Task: estimate the ML-r2SCAN+rVV10 shifted to the HSE06 gap result for C24H28Pt2 in P-1.
Answer: refractive index in the long-wavelength limit 1.9

Task: estimate the ML-r2SCAN shifted to the HSE06 gap result for Ra6ThO8 in Fm-3m.
Answer: refractive index in the long-wavelength limit 1.9

Task: estimate the ML-r2SCAN+rVV10 shifted to the HSE06 gap result for K3NdP2 in Ibam, #72.
Answer: refractive index in the long-wavelength limit 2.4

Q: What does ML-r2SCAN shifted to the HSE06 gap give for MgScAs2AuSe6 in P2_1/m, #11?
A: The refractive index in the long-wavelength limit is 3.4.